Machine-learning estimates, not calculations

Formula; Theory; Remark; Work of separation W_sep [J m⁻²]
HfSe2(0001)/BiCuS2(001); ML-estimated r2SCAN+rVV10; -; 0.32
ThRh3(110)/PrScO3(100); ML-estimated r2SCAN+rVV10; this method failed a lab check: work of separation; 2.32
Pnma PtSi(101) on R-3m Sb2Te2Se(0001); ML-estimated r2SCAN+rVV10; this method failed a lab check: work of separation; 0.82
Zr(0001) on PbF2(110) (fluorite structure); ML-estimated r2SCAN+rVV10; this method failed a lab check: a work of adhesion's change between two substrates; 2.48